Estimated by a model fitted to DFT

Q: What does ML-estimated r2SCAN+rVV10 give for Pt$_2$Si (101) [I4/mmm] covered by Nb$_3$Se$_4$ (11-20) [P6$_3$/m]?
A: The work of separation is 1.2 J/m².

Task: estimate the ML-estimated r2SCAN+rVV10 result for P6/mmm Li3N(10-10) on I4/mmm CsAuCl3(001).
Answer: work of separation 0.6 J/m²

Task: estimate the ML-estimated r2SCAN+rVV10 result for Te (10-10) [P3$_1$21] covered by CuAlS$_2$ (101) [I-42d].
Answer: work of separation 0.4 J/m²

Q: What does ML-estimated r2SCAN+rVV10 give for Fd-3m MgSc2S4(110) on C2/m SrBi2O4(100)?
A: The work of separation is 0.5 J/m².

Task: estimate the ML-estimated r2SCAN+rVV10 result for GeTe (110) [Fm-3m] covered by ScF$_3$ (110) [Pm-3m].
Answer: work of separation 0.4 J/m²

Task: estimate the ML-estimated r2SCAN+rVV10 result for GeO$_2$ (110) [P4$_2$/mnm] covered by YCuS$_2$ (100) [Pnma].
Answer: work of separation 1.5 J/m²

Task: estimate the ML-estimated r2SCAN+rVV10 result for Ba$_2$ZnO$_3$ (001) [C2/c] covered by BaSiN$_2$ (010) [Cmce].
Answer: work of separation 0.7 J/m²

Q: What does ML-estimated r2SCAN+rVV10 give for Pt$_3$Si (10-1) [C2/m] covered by YB$_6$ (110) [Pm-3m]?
A: The work of separation is 3.3 J/m².

Task: estimate the ML-estimated r2SCAN+rVV10 result for HfB$_2$ (0001) [P6/mmm] covered by ZrRh$_3$ (100) [Pm-3m].
Answer: work of separation 6.4 J/m²

Q: What does ML-estimated r2SCAN+rVV10 give for Cu$_2$ZnSnS$_4$ (100) [I-4] covered by CaMoO$_4$ (001) [I4$_1$/a]?
A: The work of separation is 0.5 J/m².

Q: What does ML-estimated r2SCAN+rVV10 give for HoRh (111) [Pm-3m] covered by TiSe (10-10) [P6$_3$/mmc]?
A: The work of separation is 2.4 J/m².

Q: What does ML-estimated r2SCAN+rVV10 give for CeO$_2$ (111) [Fm-3m] covered by Pr$_2$O$_3$ (01-11) [P-3m1]?
A: The work of separation is 1.7 J/m².

Q: What does ML-estimated r2SCAN+rVV10 give for P-421c Pd4Se(100) on Pnnm RuSb2(010) (remark: this method failed a lab check: work of separation)?
A: The work of separation is 2.7 J/m².

Task: estimate the ML-estimated r2SCAN+rVV10 result for NiSb (10-11) [P6$_3$/mmc] covered by Ho (10-10) [P6$_3$/mmc].
Answer: work of separation 3.4 J/m²

Task: estimate the ML-estimated r2SCAN+rVV10 result for CaPtO$_3$ (001) [Cmcm] covered by FePd (101) [P4/mmm] (remark: this method failed a lab check: work of separation).
Answer: work of separation 1.7 J/m²

Q: What does ML-estimated r2SCAN+rVV10 give for NdB$_6$ (111) [Pm-3m] covered by Cu (100) [Fm-3m]?
A: The work of separation is 2.3 J/m².